## H4MgRb2(001) surface (I4/mmm, no. 139)
ML-r2SCAN meta-GGA results
ionization potential: 3.5 eV

## KTaO3/BiGaxSc1−xO3 (x = 0.25) interface, (001) orientation, at the in-plane lattice constant of La0.5Y0.5LuO3
an ML model of a dielectric-dependent hybrid+SOC results
remark: this method failed a lab check
valence-band offset (first layer minus the second layer): -0.5 eV

## film of Cr(110) on thortveitite-structured Y2Si2O7(111)
ML-r2SCAN+rVV10 with HSE06 band edges results
n-type Schottky barrier: 1.9 eV

## Ba2Ti4O9F2 (C2/m), S on F's site, in the growth that favours it most
ML-r2SCAN with HSE06 band edges results
remark: further charges may be stable
E_form (EF at midgap): 1.9 eV